Estimated by a model fitted to DFT

surrogate r2SCAN+rVV10 predicts that the V3S (100)/YGe (010) interface has a work of separation W_sep of 2.66 J/m^2.
surrogate r2SCAN+rVV10 predicts that the Co2FeGa (100)/CuAu (001) interface has a work of separation W_sep of 4.52 J/m^2.
surrogate r2SCAN+rVV10 gives the Ag (110)/PtCoO2 (01-12) interface a work of separation W_sep of 1.64 J/m^2.
surrogate r2SCAN+rVV10 predicts that the CaAg (001)/SrF2 (110) interface (remark: this method failed a lab check: work of separation) has a work of separation W_sep of 0.9 J/m^2.
surrogate r2SCAN+rVV10 gives the Au (111)/Ti-terminated 211 MAX-structured Ti2GaC (0001) interface (remark: this method has passed no lab check, and failed one on pairs that react) a work of separation W_sep of 4.23 J/m^2.
surrogate r2SCAN+rVV10 gives the FeNi3 (111)/ZnTe (100) interface (remark: this method failed a lab check: work of separation) a work of separation W_sep of 1.56 J/m^2.
surrogate r2SCAN+rVV10 gives P-3m1 PdTe2(0001) on Pnma ZrPtGe(001) a work of separation W_sep of 1.71 J/m^2.
surrogate r2SCAN+rVV10 predicts that C2/m TiO(20-1) on F-43m CdSe(110) (remark: this method failed a lab check: work of separation) has a work of separation W_sep of 1.16 J/m^2.
surrogate r2SCAN+rVV10 gives the Sr (111)/scheelite-structured PbWO4 (101) interface (remark: this method failed a lab check: a work of adhesion's change between two substrates) a work of separation W_sep of 1 J/m^2.
surrogate r2SCAN+rVV10 gives Ga(010) on YSi(111) (CrB structure) (remark: this method has passed no lab check, and failed one on pairs that react) a work of separation W_sep of 1.76 J/m^2.
surrogate r2SCAN+rVV10 predicts that Im-3m Cr(100) on Fdd2 Ba3P4(110) (remark: this method failed a lab check: work of separation) has a work of separation W_sep of 1.95 J/m^2.
surrogate r2SCAN+rVV10 predicts that the InTe (110)/PtAs2 (100) interface (remark: this method failed a lab check: work of separation) has a work of separation W_sep of 1.07 J/m^2.
surrogate r2SCAN+rVV10 gives P6/mmm NbAu2(11-20) on C2/m Ni3Sn4(20-1) a work of separation W_sep of 2.78 J/m^2.
surrogate r2SCAN+rVV10 gives Pnma Ni2Ge(001) on Pn-3m Cu2O(110) (remark: this method failed a lab check: work of separation) a work of separation W_sep of 2.55 J/m^2.
surrogate r2SCAN+rVV10 gives the AlB2 (10-11)/Ca (111) interface a work of separation W_sep of 2 J/m^2.
surrogate r2SCAN+rVV10 predicts that the Cu2CdSiTe4 (103)/InGaSb2 (100) [zincblende (110)] interface has a work of separation W_sep of 0.61 J/m^2.
surrogate r2SCAN+rVV10 predicts that the YB2 (10-10)/YI3 (0001) interface (remark: this method failed a lab check: work of separation) has a work of separation W_sep of 0.62 J/m^2.
surrogate r2SCAN+rVV10 gives the VNi3 (101)/NiSi2 (110) interface a work of separation W_sep of 4.16 J/m^2.
surrogate r2SCAN+rVV10 predicts that the LaPt2 (110)/NiGe (101) interface has a work of separation W_sep of 2.99 J/m^2.
surrogate r2SCAN+rVV10 gives Fd-3m LiZn(111) on F-43m ZnS(111)A (remark: this method failed a lab check: work of separation) a work of separation W_sep of 1.24 J/m^2.
surrogate r2SCAN+rVV10 predicts that P21/m Pt6Si5(001) on P63/mmc Be(10-10) has a work of separation W_sep of 3.49 J/m^2.
surrogate r2SCAN+rVV10 predicts that the Re (0001)/rock salt-structured KCl (001) interface (remark: this method failed a lab check: a work of adhesion's change between two substrates) has a work of separation W_sep of 0.36 J/m^2.
surrogate r2SCAN+rVV10 gives the Mg2Sn (110)/TiNiSn (110) interface a work of separation W_sep of 1.9 J/m^2.
surrogate r2SCAN+rVV10 gives Cmcm TiSi2(021) on R-3m TlErS2(0001) (remark: this method failed a lab check: work of separation) a work of separation W_sep of 0.37 J/m^2.